A fitted model's guesses for possibly hypothetical materials (not calculations)

## amorphous P54Mo27La19 oxynitride with 13% N
ML-r2SCAN with HSE06's shift results
remark: a learned potential made the glass; this method failed a lab check
estimated Tauc gap: 3.91 eV

## amorphous Ta$_{0.72}$Al$_{0.22}$Ti$_{0.06}$O$_{x}$
ML-r2SCAN with HSE06's shift results
remark: a learned potential made the glass; this method failed a lab check
estimated Tauc gap: 4.63 eV

## amorphous Ba$_{0.46}$Zr$_{0.35}$Si$_{0.19}$O$_{x}$
ML-r2SCAN with HSE06's shift results
remark: a learned potential made the glass; this method failed a lab check
estimated Tauc gap: 5.32 eV

## amorphous Si$_{0.37}$La$_{0.33}$Mg$_{0.3}$O$_{x}$
ML-r2SCAN with HSE06's shift results
remark: a learned potential made the glass; this method failed a lab check
estimated Tauc gap: 6.18 eV